Estimates for ideal, clean interfaces

Compound  Functional  Work of separation [J/m²]
Fm-3m Mg2Si(111) on P63/mmc Na3As(0001)  estimated r2SCAN+rVV10  0.7
fcc cobalt(100)/tetragonal Hf3Ge2(110) stack  estimated r2SCAN+rVV10  4.5
Pmmn Cu3Ge(001) on P-3m1 Ni2In3(10-10)  estimated r2SCAN+rVV10  2.3
anti-ThCr2Si2-type Gd2BiO2(001)/AlB2-type ThNi2(10-11) stack  estimated r2SCAN+rVV10  2.4